{"compound": "La-Mg-In-Al compound LaMgIn2Al", "space_group": "I-4m2", "method": "ML-DFT-r2SCAN", "plasma frequency [eV]": 3.55}
{"compound": "F1 Mn4 O7", "space_group": "Pc", "method": "ML-r2SCAN+U", "plasma frequency [eV]": 0.61}
{"compound": "Ca2 Po4 Yb1", "space_group": "P2/m", "method": "ML-r2SCAN+rVV10", "plasma frequency [eV]": 2.28}
{"compound": "Nd2GaSi (neodymium gallium silicide)", "space_group": "P21/m", "method": "ML-DFT-r2SCAN", "plasma frequency [eV]": 2.74}
{"compound": "Ba6AuP2 (barium gold phosphide)", "space_group": "P-31m", "method": "ML-r2SCAN+rVV10", "plasma frequency [eV]": 1.38}
{"compound": "Ni2Pd6B", "space_group": "Fm-3m", "method": "ML-DFT-r2SCAN", "plasma frequency [eV]": 3.81}
{"compound": "Ca-Co-Ag compound Ca3Co7Ag2", "space_group": "R-3m", "method": "ML-DFT-r2SCAN", "plasma frequency [eV]": 3.46}
{"compound": "Ca-Cu-Ga compound CaCu5Ga7", "space_group": "Imm2", "method": "ML-DFT-r2SCAN", "plasma frequency [eV]": 5.37}
{"compound": "Sc-Rh-In compound Sc6Rh5In", "space_group": "Immm", "method": "ML-DFT-r2SCAN", "plasma frequency [eV]": 3.65}
{"compound": "Ca-Pd-Ag compound Ca6PdAg5", "space_group": "Cmmm", "method": "ML-DFT-r2SCAN", "plasma frequency [eV]": 5.59}
{"compound": "Sc6CuGe2B", "space_group": "C2/m", "method": "ML-DFT-r2SCAN", "plasma energy in r2SCAN [eV]": 1.72}
{"compound": "LaCu2Sb2", "space_group": "P21/m", "method": "ML-DFT-r2SCAN", "plasma frequency [eV]": 3.80}
{"compound": "SrAl2Cu2Si2", "space_group": "R-3m", "method": "ML-DFT-r2SCAN", "plasma frequency [eV]": 4.09}
{"compound": "La-Al-Sn-Au compound LaAl2Sn2Au", "space_group": "Amm2", "method": "ML-DFT-r2SCAN", "plasma frequency [eV]": 4.14}
{"compound": "AgTlGe2As4", "space_group": "I-4", "method": "ML-r2SCAN+rVV10", "plasma frequency [eV]": 0.71}
{"compound": "As7 Cu3 Te3 Y8", "space_group": "P63/mmc", "method": "ML-r2SCAN+rVV10", "plasma frequency [eV]": 1.21}
{"compound": "La5VMn4", "space_group": "P4/mmm", "method": "ML-DFT-r2SCAN", "plasma frequency [eV]": 2.49}
{"compound": "Ag2 Ba2 Mg1 Pd2 Sn3", "space_group": "P-4m2", "method": "ML-DFT-r2SCAN", "plasma frequency [eV]": 4.23}
{"compound": "LaZnGaGe2", "space_group": "P3m1", "method": "ML-DFT-r2SCAN", "plasma frequency [eV]": 1.87}
{"compound": "Y5Ir2Sb (yttrium iridium antimonide)", "space_group": "I4/mcm", "method": "ML-DFT-r2SCAN", "plasma frequency [eV]": 2.15}
{"compound": "CaRh2Si2 (calcium rhodium silicide)", "space_group": "I4/mmm", "method": "ML-DFT-r2SCAN", "plasma frequency [eV]": 4.45}
{"compound": "Sr-Ca-Sc-Ga compound Sr2Ca3Sc3Ga8", "space_group": "P-1", "method": "ML-DFT-r2SCAN", "plasma frequency [eV]": 2.40}
{"compound": "As1 Sn3 Te4 Y8", "space_group": "R-3m", "method": "ML-r2SCAN+rVV10", "plasma frequency [eV]": 2.74}
{"compound": "CoNbS2 (cobalt niobium sulfide)", "space_group": "Pnma", "method": "ML-DFT-r2SCAN", "plasma frequency [eV]": 1.12}
{"compound": "FeRuPd2", "space_group": "I4/mmm", "method": "ML-DFT-r2SCAN", "plasma frequency [eV]": 4.72}
{"compound": "B1 La1 N1 Ni2", "space_group": "Cmcm", "method": "ML-DFT-r2SCAN", "plasma frequency [eV]": 3.38}
{"compound": "Ag6 Cr1 S8 Si1", "space_group": "I41/amd", "method": "ML-DFT-r2SCAN", "plasma frequency [eV]": 0.70}
{"compound": "yttrium monocarbide (YC)", "space_group": "I-42d", "method": "ML-r2SCAN+rVV10", "plasma frequency [eV]": 2.12}
{"compound": "Pr-Th-Rh compound PrThRh2", "space_group": "Amm2", "method": "ML-DFT-r2SCAN", "plasma frequency [eV]": 4.00}
{"compound": "Cr2Sb3 (chromium antimonide)", "space_group": "R-3c", "method": "ML-DFT-r2SCAN", "plasma frequency [eV]": 2.35}
{"compound": "La-Zr-Al compound La3ZrAl2", "space_group": "Pmc21", "method": "ML-DFT-r2SCAN", "plasma frequency [eV]": 2.12}
{"compound": "Ba2 Ca3 La12 Pt6 Sr1", "space_group": "P-6m2", "method": "ML-DFT-r2SCAN", "plasma frequency [eV]": 1.64}